Values estimated by a neural network for possibly hypothetical materials:

Q: What does ML-r2SCAN with HSE06's shift give for amorphous germanium-antimony-selenium (19 at.% Ge, 55 at.% Sb and 26 at.% Se) (remark: a learned potential made the glass; this method failed a lab check)?
A: The predicted Tauc gap energy ET is 0.27 eV.

Task: estimate the ML-r2SCAN with HSE06's shift result for amorphous Sn81Sb19 oxide (remark: a learned potential made the glass; this method failed a lab check).
Answer: predicted Tauc gap energy ET 2.23 eV

Task: estimate the ML-r2SCAN with HSE06's shift result for amorphous germanium-tellurium-sulfur (34 at.% Ge, 53 at.% Te and 13 at.% S) (remark: a learned potential made the glass; this method failed a lab check).
Answer: predicted Tauc gap energy ET 0.58 eV

Task: estimate the ML-r2SCAN with HSE06's shift result for amorphous Ge36Te51Ag13 (remark: a learned potential made the glass; this method failed a lab check).
Answer: predicted Tauc gap energy ET 0.27 eV

Q: What does ML-r2SCAN with HSE06's shift give for amorphous titanium-silicon-arsenic-sulfur (17 at.% Ti, 10 at.% Si, 4 at.% As and 69 at.% S) (remark: a learned potential made the glass; this method failed a lab check)?
A: The predicted Tauc gap energy ET is 1.91 eV.

Task: estimate the ML-r2SCAN with HSE06's shift result for amorphous Ta47Co28La25 oxide (remark: a learned potential made the glass; this method failed a lab check).
Answer: predicted Tauc gap energy ET 4.49 eV

Q: What does ML-r2SCAN with HSE06's shift give for amorphous Ta-Ti-Te-O (cation ratio Ta:Ti:Te = 50:35:15) (remark: a learned potential made the glass; this method failed a lab check)?
A: The predicted Tauc gap energy ET is 4.11 eV.

Task: estimate the ML-r2SCAN with HSE06's shift result for amorphous Al90Fe10 oxide (remark: a learned potential made the glass; this method failed a lab check).
Answer: predicted Tauc gap energy ET 4.40 eV

Task: estimate the ML-r2SCAN with HSE06's shift result for amorphous Hf28.53Zr11.99Si0.83O10.56N48.09 (remark: a learned potential made the glass; this method failed a lab check).
Answer: predicted Tauc gap energy ET 2.76 eV

Task: estimate the ML-r2SCAN with HSE06's shift result for amorphous Ge55S30Te15 (remark: a learned potential made the glass; this method failed a lab check).
Answer: predicted Tauc gap energy ET 0.50 eV

Q: What does ML-r2SCAN with HSE06's shift give for amorphous Hf55Al45 oxynitride with 22% N (remark: a learned potential made the glass; this method failed a lab check)?
A: The predicted Tauc gap energy ET is 4.18 eV.

Task: estimate the ML-r2SCAN with HSE06's shift result for amorphous Si22.2Al8.3B7.1O52.4N10 (remark: a learned potential made the glass; this method failed a lab check).
Answer: predicted Tauc gap energy ET 6.03 eV

Task: estimate the ML-r2SCAN with HSE06's shift result for amorphous germanium-antimony-tellurium-selenium (31 at.% Ge, 2 at.% Sb, 13 at.% Te and 54 at.% Se) (remark: a learned potential made the glass; this method failed a lab check).
Answer: predicted Tauc gap energy ET 1.22 eV

Q: What does ML-r2SCAN with HSE06's shift give for amorphous Zr73Hf21Ta6 oxide (remark: a learned potential made the glass; this method failed a lab check)?
A: The predicted Tauc gap energy ET is 5.03 eV.

Task: estimate the ML-r2SCAN with HSE06's shift result for amorphous tin-germanium-silicon-selenium (53 at.% Sn, 20 at.% Ge, 18 at.% Si and 9 at.% Se) (remark: a learned potential made the glass; this method failed a lab check).
Answer: predicted Tauc gap energy ET 0.28 eV

Task: estimate the ML-r2SCAN with HSE06's shift result for amorphous Zr-Ta-La-O (cation ratio Zr:Ta:La = 50:27:23) (remark: a learned potential made the glass; this method failed a lab check).
Answer: predicted Tauc gap energy ET 5.00 eV

Q: What does ML-r2SCAN with HSE06's shift give for amorphous Si35.4Zr3.1O30.8N30.8 (remark: a learned potential made the glass; this method failed a lab check)?
A: The predicted Tauc gap energy ET is 3.91 eV.

Q: What does ML-r2SCAN with HSE06's shift give for amorphous cobalt-silicon-antimony (8 at.% Co, 74 at.% Si and 18 at.% Sb) (remark: a learned potential made the glass; this method failed a lab check)?
A: The predicted Tauc gap energy ET is 1.06 eV.

Q: What does ML-r2SCAN with HSE06's shift give for amorphous (Hf0.47Si0.47Zr0.06)O2 (remark: a learned potential made the glass; this method failed a lab check)?
A: The predicted Tauc gap energy ET is 5.81 eV.

Task: estimate the ML-r2SCAN with HSE06's shift result for amorphous Ag23In30Se47 (remark: a learned potential made the glass; this method failed a lab check).
Answer: predicted Tauc gap energy ET 0.91 eV

Q: What does ML-r2SCAN with HSE06's shift give for amorphous Zr-Al-Hf-O (cation ratio Zr:Al:Hf = 53:27:20) (remark: a learned potential made the glass; this method failed a lab check)?
A: The predicted Tauc gap energy ET is 5.28 eV.

Task: estimate the ML-r2SCAN with HSE06's shift result for amorphous Ti-Pb-Al-O (cation ratio Ti:Pb:Al = 36:32:32) (remark: a learned potential made the glass; this method failed a lab check).
Answer: predicted Tauc gap energy ET 3.79 eV

Q: What does ML-r2SCAN with HSE06's shift give for amorphous Al-Ca-Si-O (cation ratio Al:Ca:Si = 60:25:15) (remark: a learned potential made the glass; this method failed a lab check)?
A: The predicted Tauc gap energy ET is 5.81 eV.

Task: estimate the ML-r2SCAN with HSE06's shift result for amorphous Zn-Ge-W-In-O (cation ratio Zn:Ge:W:In = 56:23:15:6) (remark: a learned potential made the glass; this method failed a lab check).
Answer: predicted Tauc gap energy ET 3.74 eV